Estimated by a model fitted to DFT

1. β-Ga2O3, Al on Ga's site next to K on Ga's site: ML-HSE06 binding energy when E_F lies at the host's own trapped hole's level 0.17 eV
2. rutile SnO2, Al on Sn's site next to Mg on Sn's site: ML-predicted HSE06 stabilization energy of the pair in Al_Sn(0) + Mg_Sn(+1) → Al_Sn–Mg_Sn(+1) 1.01 eV
3. Hf0.5Zr0.5O2 in hafnia's polar orthorhombic form, with Hf and Zr in alternate (001) planes, Mg on Hf's site next to Si on Zr's site: estimated HSE06 fixed-charge binding energy for Mg_Hf(0) + Si_Zr(0) → Mg_Hf–Si_Zr(0) 1.3 eV
4. theta-Al2O3 (space group C2/m), Cu_i defect paired with S occupying one O site at nearest-neighbour distance: estimated HSE06 energy lowering upon pairing, S_O(0) + Cu_i(-1) → S_O–Cu_i(-1) 0.74 eV
5. HfSiO4 (space group I41/amd), La on the Hf sublattice and substitutional Ag on the Si site on neighbouring sites: ML-HSE06 Fermi-level-dependent binding energy at the valence band's top 0.14 eV
6. α-quartz SiO2, nearest-neighbour pair of a single Sr atom replacing Si and the Al-on-Si substitution: surrogate HSE06 neutral-state association energy 1.96 eV
7. zinc-blende InP (space group F-43m), complex of Be replacing an In atom and Ga in place of one P atom: ML-predicted HSE06 fixed-charge binding energy (q = -2) -0.04 eV
8. quartz-type GeO2, interstitial Cl atom in the first coordination shell of the Al_Ge substitutional defect: estimated HSE06 binding energy (positive if they attract) (Al_Ge(-1) + Cl_i(+1) → Al_Ge–Cl_i(0)) 1.62 eV